# Output of a DFT surrogate for known or invented materials

| formula | method | free energy of segregation to grain boundaries [eV] |
|---|---|---|
| Al alloyed with Hg (T = 450 K) | ML-r2SCAN | -0.45 |
| Ga in Cu at 450 K | ML-r2SCAN | -0.23 |
| Nb in W at 700 K | ML-r2SCAN | -0.31 |
| Ir alloyed with Pt (T = 600 K) | ML-r2SCAN | -0.32 |
| Zn in W at 400 K | ML-r2SCAN | -0.93 |
| Pd alloyed with Re (T = 550 K) | ML-r2SCAN | -0.18 |
| Ag alloyed with Hf (T = 700 K) | ML-r2SCAN | -0.08 |
| Sc in Ti at 400 K | ML-r2SCAN | -0.12 |
| Al alloyed with Na (T = 700 K) | ML-r2SCAN | -0.77 |
| Au alloyed with F (T = 850 K) | ML-r2SCAN | -0.43 |
| Pt alloyed with S (T = 400 K) | ML-r2SCAN | -1.29 |
| Al alloyed with Ga (T = 400 K) | ML-r2SCAN | -0.24 |
| Ru alloyed with Na (T = 750 K) | ML-r2SCAN | -0.93 |
| Al alloyed with Be (T = 900 K) | ML-r2SCAN | -0.37 |
| Mo alloyed with K (T = 600 K) | ML-r2SCAN | -2.28 |
| Cu alloyed with N (T = 400 K) | ML-r2SCAN | -0.68 |
| Pt alloyed with La (T = 750 K) | ML-r2SCAN | -1.37 |
| Mo alloyed with I (T = 400 K) | ML-r2SCAN | -1.78 |
| Ru alloyed with Hg (T = 650 K) | ML-r2SCAN | -0.89 |
| Ta alloyed with S (T = 850 K) | ML-r2SCAN | -2.30 |
| Al alloyed with Zr (T = 700 K) | ML-r2SCAN | -0.43 |
| Ag alloyed with Hg (T = 750 K) | ML-r2SCAN | -0.13 |
| Ru alloyed with S (T = 500 K) | ML-r2SCAN | -1.69 |
| Au alloyed with Cl (T = 800 K) | ML-r2SCAN | -0.51 |